Estimated by a model fitted to DFT

{"formula": "ferroelectric orthorhombic HfO2", "case": "La on the Hf sublattice immediately neighbouring the O_i defect", "xc": "ML-predicted HSE06", "remark": "shallow levels aren't counted", "+1/-1 charge-state transition energy above the VBM [eV]": 1.2}
{"formula": "SiC", "case": "mobile interstitial Cu with charge +2, 4H", "xc": "estimated HSE06", "migration enthalpy [eV]": 1.8}